{"compound": "trigonal CsTi3AgSe3S4", "space_group": "P3m1", "method": "ML-r²SCAN and r²SCAN+rVV10", "low-frequency dielectric constant": 50.9}
{"compound": "trigonal Sr3Fe3TaZr2O14", "space_group": "P321", "method": "ML-r²SCAN+U and HSE06", "low-frequency dielectric constant": 23.6}
{"compound": "monoclinic CaSb2F12", "space_group": "C2", "method": "ML-r²SCAN and r²SCAN+rVV10", "low-frequency dielectric constant": 4.35}
{"compound": "monoclinic NbSeBr3", "space_group": "P2/c", "method": "ML-r²SCAN and r²SCAN+rVV10", "low-frequency dielectric constant": 7.1}
{"compound": "orthorhombic Na2CdGeO4", "space_group": "Fmmm", "method": "ML-r2SCAN", "low-frequency dielectric constant": 7.7}
{"compound": "tetragonal AgBiF4", "space_group": "I4_1/amd", "method": "ML-r²SCAN+U and HSE06", "low-frequency dielectric constant": 24.7}
{"compound": "Fe12SiO4(PO4)7", "space_group": "P1", "method": "ML-r²SCAN+U and HSE06", "low-frequency dielectric constant": 8.9}
{"compound": "cubic Ag4(SeO4)Te", "space_group": "P2_13", "method": "ML-r2SCAN", "low-frequency dielectric constant": 11.9}
{"compound": "cubic Ba2CaSeO6", "space_group": "Fm-3m", "method": "ML-r2SCAN", "low-frequency dielectric constant": 15.2}
{"compound": "orthorhombic SrSbO2Br", "space_group": "Pnma", "method": "ML-r²SCAN+rVV10 and PBEsol+U", "low-frequency dielectric constant": 11.7}
{"compound": "orthorhombic Th3Mg3Ni4W2O19", "space_group": "Pnma", "method": "ML-r²SCAN+U, with HSE06's ε∞", "low-frequency dielectric constant": 19.0}
{"compound": "orthorhombic Cs2SiAs2", "space_group": "Ibam", "method": "ML-r²SCAN and r²SCAN+rVV10", "low-frequency dielectric constant": 9.6}